Values estimated by a neural network for possibly hypothetical materials (not calculations)

Compound & Method & Remark & Valence band lineup (film measured from the substrate) [eV] \\
\hline
monoclinic ScAl3N4(010) [wurtzite (11-20)]/orthorhombic SiS2(100) heterojunction & ML-r2SCAN+rVV10 with HSE06 band edges & - & 1.08 \\
cubic SrTiO3(100)/rhombohedral YOF(0001) heterojunction & ML-r2SCAN+rVV10 with HSE06 band edges & - & 0.66 \\
cubic SrN2O6(111)/trigonal ZrSe2(0001) heterojunction & ML-r2SCAN+rVV10 with HSE06 band edges & - & -3.96 \\
monoclinic Lu2SiO5(20-1)/rhombohedral Bi2Te3(0001) heterojunction & ML-r2SCAN+rVV10 with HSE06 band edges & - & -2.29 \\
perovskite GdScO3(001)/tetragonal CuGaS2(110) heterojunction & ML-r2SCAN+rVV10 with HSE06 band edges & 4f levels left out & -1.89 \\
P-3m1 MgAl2C2(0001) on R-3c InF3(01-12) & ML-r2SCAN+rVV10 with HSE06 band edges & - & 5.71 \\
cubic LiCl(100)/trigonal Te(10-10) heterojunction & ML-r2SCAN+rVV10 with HSE06 band edges & - & -3.26 \\
Fm-3m NaCl(100) on R-3m RbLaO2(10-14) & ML-r2SCAN+rVV10 with HSE06 band edges & - & -2.07 \\